A fitted model's guesses.

MoV$_{3}$O$_{8}$ (space group Cm), single Mo ↔ V site swap, charge: 0 | ML-r²SCAN+U | ΔE for site exchange of a nearby atom pair: -0.25 eV
Sc$_{2}$VCoRh$_{2}$ (space group P-3m1), single Rh ↔ V site swap, charge: 0 | ML-DFT-r2SCAN | ΔE for site exchange of a nearby atom pair: 0.87 eV